Compound	Space group	Theory	Formation energy [eV/atom]
ordered Hf0.5ZrTi0.5SnO6	P-4, #81	ML-r²SCAN	-3.0
CeAc2Te3Se6	P-31m, #162	ML-r2SCAN+D4	-1.5
Pa2MgBa3O9	P-3m1, #164	ML-r²SCAN	-3.5
CuAsSe	C2/m, #12	ML-r2SCAN+rVV10	-0.1
RhIrGaScO6	Cm, #8	ML-r2SCAN+rVV10	-1.9
WPtZrS7	P-1, #2	ML-r2SCAN+rVV10	-0.8
Cr3Mo13	Amm2, #38	ML-r²SCAN	0.1
BiGaInLa3Se6	I4, #79	ML-optB86b-vdW	-1.4
La2HfO4	Pmm2	ML-r²SCAN	-3.4
Ir2FeMg	P4/mmm, #123	ML-r²SCAN	-0.3
In2Pd5Ca	Immm, #71	ML-r²SCAN	-0.6
ZnSc2Zr5HfN8	P63/mmc, #194	ML-r²SCAN	-1.8
Rh2SnAg2Cu2Mg	C222, #21	ML-r²SCAN	-0.2
Al14Ca14Sr2Ge7N	Cmmm, #65	ML-r2SCAN+rVV10	-0.6
Y2La3	I4/mmm, #139	ML-r2SCAN+rVV10	0.0
Au5Ta3	P4/mmm, #123	ML-r²SCAN	-0.1